Formula	Symmetry	Theory	Result
RbAg₂Br₂Cl	P2₁/m	ML-r2SCAN+rVV10	hole effective mass 2.55 m₀
Ba₂ErCl₇	P2₁/c	ML-r2SCAN+rVV10	hole effective mass 7.2 m₀
Zn₃BeS₄	P4̄3m	an ML model of a calculation of effective masses (r2SCAN on HSE06's structure, without spin-orbit coupling)	mean hole effective mass m_h* 0.82 m₀
LaAlS₂	P2₁/c	ML-r2SCAN, averaged at 300 K, over all directions	mean hole effective mass m_h* 0.41 m₀